Surrogate-model predictions

{"formula": "W2C(101) (Pbcn) covered by Ni3Se2(01-12) (R32)", "xc": "ML-estimated r2SCAN+rVV10", "interfacial work of separation [J m-2]": 3}
{"formula": "SrPd2(111) (Fd-3m) covered by NbGa3(101) (I4/mmm)", "xc": "ML-estimated r2SCAN+rVV10", "interfacial work of separation [J m-2]": 2.3}